Estimates, from a fitted model

# ML-estimated band gap [electronvolts]; ML-estimated Young modulus [gigapascals]; ML-estimated enthalpy of formation ΔH_f [eV per atom]
CsLuBaS$_3$: 3.6, 59, -2.19
Sn$_{0.95}$Ge$_{0.05}$PSe$_3$: 1.7, 29.5, -0.29
NaV$_3$Se$_2$O$_{12}$: 2.6, 66, -1.84
LiH$_2$Br$_3$O$_9$: 5.3, 36.5, -0.45
Ti$_3$Nb$_2$Co$_2$WO$_{16}$: 2.0, 198, -2.66
Cs3Li(MoO4)2: 4.5, 29.5, -2.25
Li1.9Na0.1ZnSnSe4: 1.9, 38.8, -0.91
Ga$_{0.68}$Sb$_{1.32}$Se$_{0.003}$: 0.49, 72, -0.15
TmAgSe$_2$: 1.8, 63, -1.34
As$_{0.6}$Ga$_{0.17}$In$_{0.83}$P$_{0.4}$: 0.9, 82, -0.35
RhAsSe: 1.0, 209, -0.67
Rb2LaCu2Se4: 1.6, 42.8, -1.24
Rb2Cu2BiS4: 1.3, 42.4, -0.72
Y$_3$As$_{0.02}$Ga$_{0.98}$S$_6$: 2.8, 83, -2.01
tetragonal Tl$_{0.6}$In$_{0.8}$Sn$_{0.4}$Se$_2$ (space group I4/mcm): 1.4, 37.1, -0.53
Rb3LiIrO4: 1.1, 42.9, -1.49
Ba$_2$NF: 1.9, 60, -1.99
monoclinic CaAl$_{0.1}$Ga$_{3.9}$O$_7$ (space group C2/c): 4.9, 102, -2.51
La$_3$GaCuS$_7$: 2.5, 81, -1.86
Ba$_3$HoH$_9$: 3.0, 59, -0.63
Nd4(GeSe4)3: 1.5, 61, -1.31
BaZn2N2 (space group P-3m1): 1.5, 145, -0.46
Al$_{0.41}$In$_{0.05}$Ga$_{0.324}$B$_{0.216}$N: 4.4, 299, -1.10
BaCrBiO$_4$: 2.0, 97, -2.26
Tm$_4$Si$_2$Se$_3$O$_7$: 3.0, 144, -3.12
Hg$_3$Bi$_2$(SeCl$_4$)$_2$: 3.1, 25.9, -0.80
KGe0.98Sn0.02As: 0.9, 46.0, -0.40
BaLiPSe4 (space group Ama2): 2.6, 32.6, -1.17
cubic BeP$_3$ (space group Im-3): 1.1, 146, -0.33
Na$_2$CaB$_2$O$_5$: 6.0, 83, -2.73
Rb$_3$TiPS$_2$F$_8$: 2.8, 25.1, -2.79
CdSmCsS3: 3.1, 42.4, -1.67